1. glassy Ge4Sb4Si35Te57: ML-DFT (r2SCAN) (remark: a learned potential made the glass) static relative permittivity ε_r 12
2. glassy Si0.91Ca0.09OxNy (N/(N+O) = 0.35): ML-DFT (r2SCAN) (remark: a learned potential made the glass) static relative permittivity ε_r 6.3